Ti2CCl2–single-layer α-In2Se3 (tetrahedral In down) interface / ML-r2SCAN+rVV10 with HSE06 band edges (remark: this method failed a lab check) / Ec − EF at the interface: 0.7 eV
Fddd TiSi2 (010)/R-3m Cs2O (0001) interface / ML-r2SCAN+rVV10 (remark: this method failed a lab check) / ideal work of separation: 0.5 J/m²
ErSi on GaN (000-1) / ML-r2SCAN meta-GGA / specific interfacial energy: 0.4 J/m²
R-3m Bi (01-12) on top of Pnma SrSnO3 (010) / ML-r2SCAN+rVV10 with HSE06 band edges (remark: this method failed a lab check) / Ec − EF at the interface: 0.8 eV